ML-HSE predicts that amorphous Ge36Ga11Se53 (remark: a learned potential made the glass) has an estimated gap without tail states of 2.01 eV.
ML-r2SCAN+rVV10 with HSE06 band edges gives MoS2 monolayer contacted by Zr(0001) (remark: this method failed a lab check) an electron barrier of 0.80 eV.
an ML model of a learned potential gives Y16.9Si12.7Al7.9O62.5 glass a density of 3.85 g/cm³.
ML-HSE predicts that Ho2Ti3O7Se2 in Cmc21 has an energy of formation of -3.05 eV per atom.
ML-HSE predicts that ordered K0.5Li0.5O in Cmme has an estimated band gap of 4.69 eV.
ML-DD-RSH-CAM with spin-orbit coupling gives Ca3VO2F7 in R3 an estimated band gap of 8.35 eV.
ML-r²SCAN predicts that LaInRu in Cmce has a shear modulus of 24.3 GPa.
ML-r²SCAN predicts that Ba3Pt2 in R-3 has a shear modulus of 12.6 GPa.